NpNiRu intermetallic [Imma] by ML-DFT (r2SCAN) => ħω_p 2.97 eV
(100) MgGaAsTe surface [Pca21] by an ML model of the study of adsorption in HSE06+D4 (starting from r2SCAN+rVV10's structures) => oxygen adsorption energy E_ads at the HSE06-D4 level 0.62 eV